Surrogate-model predictions (not calculations).

Within ML-r2SCAN, amorphous (SiO2)0.883(La2O3)0.117 (remark: a learned potential made the glass) is found to have a static dielectric constant of 7.26.
amorphous Si93Co7 oxynitride with 79% N was studied in ML-r2SCAN (remark: a learned potential made the glass), where its static dielectric constant equals 8.1.
Within ML-r2SCAN, amorphous (Y2O3)0.681(SiO2)0.286(GeO2)0.034 (remark: a learned potential made the glass) is found to have a static dielectric constant of 16.0.
a-B24.7Si16.5O36.5N22.4 was studied in ML-r2SCAN (remark: a learned potential made the glass), where its static dielectric constant equals 4.46.
amorphous (La2O3)0.399(TeO2)0.601 was studied in ML-r2SCAN (remark: a learned potential made the glass), where its static dielectric constant equals 18.7.
amorphous (ZnO)0.613(SiO2)0.231(Ta2O5)0.092(In2O3)0.064 was studied in ML-r2SCAN (remark: a learned potential made the glass), where its static dielectric constant equals 12.4.
Within ML-r2SCAN, amorphous Si0.61Zr0.39O1.769N0.154 (remark: a learned potential made the glass) is found to have a static dielectric constant of 9.2.
Within ML-r2SCAN, amorphous (SiO2)0.63(ZrO2)0.37 (remark: a learned potential made the glass) is found to have a static dielectric constant of 7.9.
amorphous (SiO2)0.682(Li2O)0.176(SnO2)0.141 was studied in ML-r2SCAN (remark: a learned potential made the glass), where its static dielectric constant equals 6.29.
amorphous (WO3)0.755(TiO2)0.224(La2O3)0.02 was studied in ML-r2SCAN (remark: a learned potential made the glass), where its static dielectric constant equals 13.3.
amorphous Si61Al39 oxynitride with 34% N was studied in ML-r2SCAN (remark: a learned potential made the glass), where its static dielectric constant equals 7.12.
amorphous Hf13Ge5Te32Se50 (at.%) was studied in ML-r2SCAN (remark: a learned potential made the glass), where its static dielectric constant equals 18.8.
Within ML-r2SCAN, amorphous (HfO2)0.503(La2O3)0.17(SrO)0.327 (remark: a learned potential made the glass) is found to have a static dielectric constant of 18.7.
amorphous (Nb2O5)0.295(Al2O3)0.256(TiO2)0.45 was studied in ML-r2SCAN (remark: a learned potential made the glass), where its static dielectric constant equals 19.0.
amorphous (Ta2O5)0.374(Bi2O3)0.252(SrO)0.228(SiO2)0.146 was studied in ML-r2SCAN (remark: a learned potential made the glass), where its static dielectric constant equals 19.4.
amorphous Sn34As45Te21 (at.%) was studied in ML-r2SCAN (remark: a learned potential made the glass), where its static dielectric constant equals 33.1.
Within ML-r2SCAN, amorphous (SiO2)0.716(P2O5)0.136(BaO)0.148 (remark: a learned potential made the glass) is found to have a static dielectric constant of 5.38.
Within ML-r2SCAN, amorphous Ga13Ge30As24Se33 (at.%) (remark: a learned potential made the glass) is found to have a static dielectric constant of 18.1.
amorphous Hf46Zr36Ti18 oxide was studied in ML-r2SCAN (remark: a learned potential made the glass), where its static dielectric constant equals 22.2.
amorphous Ga58Sn30In12 oxide was studied in ML-r2SCAN (remark: a learned potential made the glass), where its static dielectric constant equals 13.2.
Within ML-r2SCAN, amorphous (TiO2)0.62(HfO2)0.24(SiO2)0.14 (remark: a learned potential made the glass) is found to have a static dielectric constant of 20.5.
Within ML-r2SCAN, amorphous Si35Ti34Zr31 oxide (remark: a learned potential made the glass) is found to have a static dielectric constant of 13.9.
amorphous Ta59Bi24Hf17 oxide was studied in ML-r2SCAN (remark: a learned potential made the glass), where its static dielectric constant equals 21.4.
Within ML-r2SCAN, amorphous (HfO2)0.674(Lu2O3)0.124(MgO)0.202 (remark: a learned potential made the glass) is found to have a static dielectric constant of 17.1.